Estimated by a model fitted to DFT

Pm-3m BaNbO3(100) on C2/m As2Te3(100) by surrogate r2SCAN+rVV10 (remark: this method failed a lab check: work of separation) → work per unit area to separate the interface into two free surfaces 0.8 J m-2